Estimates for ideal, clean interfaces

Cmc21 Rb2Se3(110) on Fd-3m Si(111) | ML-estimated r²SCAN+rVV10 | work of separation: 0.84 J/m²
Zr3Si(100) on a ZnAl2O4(100) substrate | ML-estimated r²SCAN+rVV10 (remark: this method failed a lab check: work of separation) | work of separation: 3.47 J/m²
HfRu(110) on a NbB(001) substrate | ML-estimated r²SCAN+rVV10 | work of separation: 4.82 J/m²
P63/mcm Hf5Ge3(0001) on F-43m ZnSe(111)A | ML-estimated r²SCAN+rVV10 (remark: this method failed a lab check: work of separation) | work of separation: 2.24 J/m²
RuB2(110) on a Cr3C(011) substrate | ML-estimated r²SCAN+rVV10 | work of separation: 5.07 J/m²
interface between TiAl(101) and SiC(10−10) (4H type) | ML-estimated r²SCAN+rVV10 (remark: this method failed its lab check) | work of separation: 3.25 J/m²
P-6m2 WC(10-10) on Fm-3m NaI(110) | ML-estimated r²SCAN+rVV10 (remark: this method failed a lab check: work of separation) | work of separation: 0.41 J/m²
Sn(100) on a LaH2(110) substrate | ML-estimated r²SCAN+rVV10 | work of separation: 1.3 J/m²
Mg2Si(111) on a ZnGeO3(0001) substrate | ML-estimated r²SCAN+rVV10 | work of separation: 1.53 J/m²
Ta2N(10-10) on a Ti2O(01-11) substrate | ML-estimated r²SCAN+rVV10 | work of separation: 3.47 J/m²
ZrB12(110) on a rhombohedral GeTe(11-20) substrate | ML-estimated r²SCAN+rVV10 (remark: this method failed a lab check: work of separation) | work of separation: 1.58 J/m²
HfTe2(0001) on a Mo(110) substrate | ML-estimated r²SCAN+rVV10 | work of separation: 1.47 J/m²
R-3m Sb(01-15) on P63mc CdS(11-20) | ML-estimated r²SCAN+rVV10 (remark: this method failed a lab check: work of separation) | work of separation: 0.45 J/m²
Fm-3m VH2(110) on Pm-3m LaZn(110) | ML-estimated r²SCAN+rVV10 | work of separation: 2.01 J/m²
Pt(110) on a LaMg3(110) substrate | ML-estimated r²SCAN+rVV10 | work of separation: 4.65 J/m²
NbTe4(100) on a BP(110) substrate | ML-estimated r²SCAN+rVV10 (remark: this method failed a lab check: work of separation) | work of separation: 0.4 J/m²